Approximate values from a learned model for materials that may not exist:

| Formula | Functional | Remark | Work per unit area to separate the interface into two free surfaces [J m-2] |
|---|---|---|---|
| Ag(111) grown on TaGa₂(0001) (P6/mmm) | ML-r²SCAN+rVV10 | this method failed a lab check | 2.69 |
| Mn₂Au(110) grown on InP(110) | ML-r²SCAN+rVV10 | this method failed a lab check | 1.80 |